* Sn2TeS (space group Imm2), (001) surface: ML-r2SCAN+rVV10 E_surf 0.26 J m⁻²
* BaNa2Ac2Si2S9 (space group P-3m1, #164): ML-HSE06 estimated energy band gap 3.53 eV
* LaRhTeO6 (space group P-31c): ML-HSE06 high-frequency relative permittivity 4.13
* amorphous Si0.56La0.26B0.18O1.78: ML-r2SCAN+rVV10 (remark: a learned potential made the glass) ρ 3.52 g/cm3